Estimates, from a fitted model

Each compound, then its ML-estimated Debye characteristic temperature [K]
RbOs2O5.94N0.06: 298
Cd$_{2}$AgScTe$_{4}$: 151
BaMg$_{7}$N$_{2}$: 389
CoIn$_{3}$P$_{10}$Sn: 385
Hf$_{6}$Mo: 209
V$_{5}$AlSn$_{2}$: 384
Re$_{3}$Si$_{7}$: 554
ClTeS: 167